According to an ML model of a dielectric-dependent hybrid+SOC, SrHf₀.₅Ti₀.₅O₃/SrTiO₃, (001) orientation, at the in-plane lattice constant of SrTi₀.₇₅Ge₀.₂₅O₃ (remark: this method failed a lab check) has a conduction band offset (SrTiO₃ relative to SrHf₀.₅Ti₀.₅O₃) of -0.82 eV. At the ML-r²SCAN+rVV10 level, Mg₃Mn₂(CO₂)₅ in P2₁/c, #14 shows an electron band mass of 6.8 m0. At the ML-r2SCAN meta-GGA level, the ZnSe₂O₅ (310) surface in C2/c, #15 shows an ionization energy of 6.59 eV. According to ML-HSE06+SOC, InGaAs (81.25% In)/Hg₀.₁₈₇₅Mg₀.₈₁₂₅Se₀.₈₇₅Te₀.₁₂₅, (110) orientation, at the in-plane lattice constant of GaSb (remark: this method failed a lab check) has a conduction band offset (Hg₀.₁₈₇₅Mg₀.₈₁₂₅Se₀.₈₇₅Te₀.₁₂₅ relative to In₀.₈₁₂₅Ga₀.₁₈₇₅As) of 0.85 eV. At the ML-r2SCAN meta-GGA level, Mn2Te3O8 in P21 (at 300 K) shows a lattice thermal conductivity κ_pure of isotopically pure material of 1.48 W/m-K. At the ML-RPBE level, the Ge₂SbTe₄ (101̄4) surface in R3̄m, #166 shows a hydrogen adsorption energy calculated with the RPBE functional of 0.31 eV. According to ML-r²SCAN+rVV10, CsRbSrF₄ in I4mm, #107 has an electron band mass of 0.53 m0. According to ML-r2SCAN meta-GGA, the ordered CaTe₀.₅S₀.₅ (112̄3) surface in R3̄m, #166 has a surface energy of 0.47 J/m2. According to ML-r2SCAN meta-GGA, BaMg₂₈CdZn₂O₃₂ in I4/mmm, #139 has a predicted electronic band gap of 3.63 eV. According to ML-r2SCAN meta-GGA, amorphous SiO2/HfO2 with an oxide layer of 50% Sc and 50% Mo (remark: a learned potential made the glass; this method failed a lab check; the HfO2 is largely crystalline) has a V_th shift of -0.165 V. According to ML-r2SCAN meta-GGA, LaRu₂As₂ in I4/mmm, #139 has a predicted electronic band gap of 0.00 eV. According to ML-r²SCAN+rVV10, a film of tetragonal Pr₂O₂Te (103) on orthorhombic Ba₂In₂O₅ (100) (remark: this method failed a lab check) has an interfacial work of separation of 1.77 J/m2.